# Output of a DFT surrogate for materials that may not exist

We ran ML-r2SCAN on rhombohedral Li₂Mg₂Zn₄Ag₄O₉ [R3̄m, rhombohedral] and found that its bulk modulus is 128 GPa. When rhombohedral Ca₃Pt₈Cu [R3m, rhombohedral] is calculated with ML-r2SCAN, the bulk modulus is 156 GPa. We ran ML-r2SCAN+rVV10, averaged at 300 K on trigonal Mg₇O₆(OH)F [P3̄m1, trigonal] and found that its mean hole mass is 3.7 mₑ. When the interface of ZnₓCd₁₋ₓSe (x = 0.375) with InAs₁₋ₓPₓ (x = 0.8125) on In₀.₅₆₂₅Al₀.₄₃₇₅As(001) is calculated with ML-HSE06+SOC (remark: this method failed a lab check), the hole barrier from the first layer into the second is -0.46 eV. When monoclinic ZnGeSb₃Ru₇ [Pm, monoclinic] is calculated with ML-r2SCAN, the bulk modulus is 197 GPa. When amorphous Hf₀.₅Y₀.₃₉Si₀.₁₁O₀.₇₂₂N₀.₇₂₂ is calculated with ML-r2SCAN+rVV10 (remark: a learned potential made the glass), the density is 7.39 g/cm³. When a film of RuAl (110) on LiGaO₂ (010) is calculated with ML-r2SCAN+rVV10 (remark: this method failed a lab check), the work of separation is 1.61 J/m². When the Sr₄As₂O (001) (I4/mmm)/Ca₂AsI (101̄4) (R3̄m) interface is calculated with ML-r2SCAN+rVV10 with HSE06 band edges, the valence offset (film less substrate) is 0.08 eV. We ran ML-r2SCAN on triclinic Y₂MgIn₂Te₄S₃ [P1̄, triclinic] and found that its estimated band gap is 1.49 eV. When monoclinic C₄H₅LiO₂ [C2/c, monoclinic] is calculated with ML-HSE06, the electronic permittivity is 2.50. We ran ML-r2SCAN on rhombohedral La₈YTa₇Ru₈N₈ [R3̄m, rhombohedral] and found that its plasma frequency is 2.83 eV. We ran ML-r2SCAN on RbNa2NbO4 [P21/m] and found that its hole mass is 7.5 m_e.